A fitted model's guesses for real and hypothetical materials (not simulated directly):

[ML-r²SCAN] YAuSn (space group P6₃mc, No. 186): σ_abs/V for a small spherical nanoparticle in water at λ = 400–700 nm = 10.9 μm²/μm³
[ML-r²SCAN] SrZnAu (space group P-62m): σ_abs/V for a small spherical nanoparticle in water at λ = 400–700 nm = 26.8 μm²/μm³